Estimates from a network trained on simulations for possibly hypothetical materials

When SrLa5F17 in P1, No. 1 is calculated with ML-r²SCAN, the static relative permittivity is 13.7.
When Sc2O2Se in P6_3/mmc, No. 194 is calculated with ML-r²SCAN, the static relative permittivity is 17.3.
When BaCa2MoN4 in Pmn21 is calculated with ML-r2SCAN+rVV10, the static relative permittivity is 12.1.
We ran ML-r2SCAN+U, with HSE06's ε∞ on TlPbCuSiO4 in P2_1/c, No. 14 and found that its static relative permittivity is 14.9.
When K3Ta2S11 in C2/c, No. 15 is calculated with ML-r2SCAN+U+rVV10 and PBEsol+U, the static relative permittivity is 7.8.
We ran ML-r2SCAN+U, with HSE06's ε∞ on In2TaO5 in P-1 and found that its static relative permittivity is 25.7.
We ran ML-r²SCAN on Na2B10H10 in P63/mcm and found that its static relative permittivity is 4.46.
We ran ML-r²SCAN on ordered Cd0.5Zn0.5S in Pc, No. 7 and found that its static relative permittivity is 8.8.
We ran ML-r2SCAN and r2SCAN+rVV10 on BaHg2As2 in I4_1/amd, No. 141 and found that its static relative permittivity is 18.8.
We ran ML-r²SCAN on BaTbYCdO5 in P4/mbm, No. 127 and found that its static relative permittivity is 22.6.
When Ag2MnSiSe4 in I-42m is calculated with ML-r2SCAN and HSE06, the static relative permittivity is 9.0.
When Rb2O2H2TeCl4 in Cmc2_1, No. 36 is calculated with ML-r²SCAN, the static relative permittivity is 10.0.
When Hg2H14PtC10O9 in C2/c, No. 15 is calculated with ML-r2SCAN+D4, the static relative permittivity is 4.92.
We ran ML-r2SCAN and HSE06 on Al6In2Ag6Sn3S20 in P-1 and found that its static relative permittivity is 11.0.
We ran ML-r²SCAN on Fr2SnO3 in Pbam and found that its static relative permittivity is 11.0.
When ordered Hg0.4Cd0.6Se0.2S0.8 in I-4m2, No. 119 is calculated with ML-r2SCAN+rVV10, the static relative permittivity is 13.9.